Machine-learning estimates, not calculations

Formula & Space group & Case & Method & Remark & Result \\
\hline
4H-carborundum & P6_3mc & Ga-Co pair (Ga_Si–Co_i) & surrogate HSE06 & - & binding energy of the complex (energy cost of separating the pair) for (Ga_Si–Co_i)[0] formed from Ga_Si[1-] + Co_i[1+] 0.75 eV \\
theta-aluminum(III) oxide & - & Br-Cu pair (Br_O–Cu_i) & surrogate HSE06 & shallow levels aren't counted & transition level ε(4+/3+) measured from the VBM 0.17 eV \\